Task: estimate the ML-r2SCAN meta-GGA result for a dilute solid solution of molybdenum in Ru (#194).
Answer: heat of solution from its element -0.24 eV